Machine-learning estimates, not calculations

With ML-estimated HSE06, we obtain for the nearest-neighbour configuration of the Li_i defect and the Li_i defect in monoclinic ZrO2 a binding energy (positive if they attract) (Li_i(0) + Li_i(0) → Li_i–Li_i(0)) of 0.56 eV. Calculations on a Ca_In substitution paired with Cu on the In site in bixbyite In2O3 with ML-estimated HSE06 (remark: shallow levels aren't counted) yield a (0/-1) level measured from the valence band maximum of 1.08 eV. Calculations on Si on Zr's site next to Ta on Hf's site in Hf0.5Zr0.5O2 in hafnia's polar orthorhombic form, with Hf and Zr in alternate (001) planes with surrogate HSE06 yield a fixed-charge binding energy (q = -5) of -0.5 eV. With surrogate HSE06, we obtain for the Ca_Si-Si_i complex in β-Si3N4 (remark: shallow levels aren't counted) a -2/-4 level relative to the VBM of 5.47 eV. With estimated HSE06, we obtain for interstitial Cu next to a vacancy left by a missing Zn atom in zinc-blende ZnS an equilibrium binding energy at the conduction band's bottom of 1.03 eV. Calculations on a complex of a missing Ge atom and a Na atom at an interstitial site in rutile GeO2 [P42/mnm] with surrogate HSE06 yield a neutral-state association energy of 4.05 eV. With ML-HSE06, we obtain for one Se atom in place of a host O atom and Sb at a site normally held by Sn on neighbouring sites in rutile SnO2 [P42/mnm] a binding energy (Fermi level at the conduction band's bottom) of 0.02 eV. Calculations on N on C's site next to Si on C's site in diamond with surrogate HSE06 yield a binding energy associated with N_C(-1) + Si_C(0) → N_C–Si_C(-1) of 1.3 eV. With ML-HSE06, we obtain for Sn replacing a Zn atom beside C on the Zn site in wurtzite ZnO a complex binding energy with E_F at the conduction band's bottom of 1.25 eV. With surrogate HSE06, we obtain for a Ba_Ga substitution next to a Zr_Ga substitution in zinc-blende GaAs [F-43m] a complex binding energy for total charge +2 of -0.03 eV. Calculations on a complex of a Te_C substitution and Ti on the Si site in 4H-SiC with estimated HSE06 yield a binding energy of the complex formed via Te_C(0) + Ti_Si(-1) → Te_C–Ti_Si(-1) of 1.14 eV. With surrogate HSE06, we obtain for one Sn atom in place of a host Ga atom directly beside Ca at a site normally held by Ga in β-Ga2O3 [C2/m] a binding energy (positive if they attract) (between neutral defects) of 3.84 eV. Calculations on Pd_i in charge state +2 in bulk 2H-WS2 with ML-r2SCAN yield a kinetic barrier to long-range diffusion of 1.1 eV. Calculations on Se on N's site next to Te on N's site in wurtzite GaN [P63mc] with estimated HSE06 yield a Fermi-level-dependent binding energy at mid-gap of -0.36 eV. Calculations on the first-neighbour pair formed by Hf occupying one B site and substitutional S on the N site in hexagonal BN with ML-estimated HSE06 yield a binding energy for E_F pinned at the valence band's top of -0.98 eV. With estimated HSE06, we obtain for a complex of a lithium atom occupying a molybdenum site and substitutional niobium on the molybdenum sublattice in 2H-MoS2 [P63/mmc] an association energy for Li_Mo(-1) + Nb_Mo(-1) → Li_Mo–Nb_Mo(-2) of -0.23 eV. Calculations on the 1NN complex of a single Mg atom replacing Ga with the As vacancy in In0.5Ga0.5As, with In and Ga in alternate (001) planes (the real alloy is mostly random) with estimated HSE06 yield a charge-neutral pair binding energy of 1.35 eV. Calculations on a complex of As substituting for Te and F on the Te site in sphalerite ZnTe with ML-predicted HSE06 yield a binding energy, neutral complex from neutral partners of 2.22 eV. Calculations on the nearest-neighbour configuration of Cu substituting for Ti and the Be-on-Ti substitution in rutile (TiO2) with ML-estimated HSE06 yield a pair binding energy (Be_Ti(0) + Cu_Ti(0) → Be_Ti–Cu_Ti(0)) of 0.83 eV. With estimated HSE06, we obtain for a complex of lithium in place of one aluminum atom and tin substituting for aluminum in α-Al2O3 (remark: shallow levels aren't counted) a thermodynamic 0/-1 level above the valence band of 1.07 eV. Calculations on migration of interstitial tungsten in Si [Fd-3m] (diamond-cubic, charge 0) with estimated r2SCAN yield a diffusion barrier of 1.97 eV. Calculations on a complex of a Ga_Ge substitution and a Ni atom at an interstitial site in Ge-I with ML-estimated HSE06 (remark: shallow levels aren't counted) yield a (0/-1) level measured from the valence band maximum of 0.28 eV. With estimated HSE06, we obtain for Ti_int in charge state +3 in HfO2 [Pca21] (polar orthorhombic) an energy barrier for diffusion (excluding formation) of 2.92 eV. With estimated HSE06, we obtain for a complex of Al on the La sublattice and substitutional W on the La site at nearest-neighbour separation in hexagonal La2O3 (remark: shallow levels aren't counted) a CBM-referenced depth of ε(+4/+3) of 5.04 eV. With estimated HSE06, we obtain for La on Sr's site next to Re on Ti's site in tetragonal SrTiO3 [I4/mcm] (remark: shallow levels aren't counted) a transition level above valence band (+3/+2) of 2.54 eV. With surrogate HSE06, we obtain for S substituting for O next to P occupying one O site in alpha-SnO a binding energy (Fermi level at the valence band's top) of 0.74 eV. Calculations on W migration by the interstitial mechanism in Y2O3 [Ia-3] (bixbyite, charge +1) with ML-predicted r2SCAN yield a hopping barrier for long-range diffusion of 1.97 eV. With estimated HSE06, we obtain for substitutional S on the Te sublattice beside C substituting for Te in zinc-blende CdTe (remark: shallow levels aren't counted) a ε(+2/0) above the valence band maximum of 0.02 eV. With ML-predicted HSE06, we obtain for the Al-on-Ga substitution and a single Fe interstitial on neighbouring sites in zinc-blende GaP [F-43m] a binding energy when E_F lies at the conduction band's bottom of 0.1 eV. With ML-HSE06, we obtain for Si on O's site next to interstitial Cu in Cu2O [Pn-3m] a neutral binding energy of 0.55 eV. With ML-predicted HSE06, we obtain for Zn at an In site beside a Sb atom occupying an In site in zinc-blende InP [F-43m] a binding energy with pair and constituents neutral of 1.68 eV. With surrogate HSE06, we obtain for the nearest-neighbour pair of one Cl atom in place of a host As atom and a single Cl interstitial in zinc-blende AlAs an energy released by the reaction Cl_As(0) + Cl_i(-1) → Cl_As–Cl_i(-1) of 1.08 eV.